Surrogate-model predictions

[surrogate r2SCAN+rVV10] Im-3m Nb(110) on P6/mmm AlB2(10-11): work of separation = 4.76 J/m²
[surrogate r2SCAN+rVV10] bct In(110)/hexagonal AuSn(10-11) junction: work of separation = 1.41 J/m²
[surrogate r2SCAN+rVV10] orthorhombic NbB(001)/monoclinic Ti8Se3(001) junction: work of separation = 3.94 J/m²
[surrogate r2SCAN+rVV10] Cmcm CaTi2O4(010) on Pm-3m LaPb3(111): work of separation = 1.44 J/m²
[surrogate r2SCAN+rVV10] orthorhombic Y4C5(010)/monoclinic Nb2Se(001) junction: work of separation = 2.08 J/m²
[surrogate r2SCAN+rVV10] Tl(0001) deposited on Sr2TiO4(001) (K2NiF4 structure) (remark: this method failed a lab check: a work of adhesion's change between two substrates): work of separation = 0.54 J/m²
[surrogate r2SCAN+rVV10] face-centered cubic Pt(111)/cubic YIr2(110) junction: work of separation = 4.25 J/m²
[surrogate r2SCAN+rVV10] NaCl-type NdTe(100)/tetragonal Zr9S2(001) junction: work of separation = 1.78 J/m²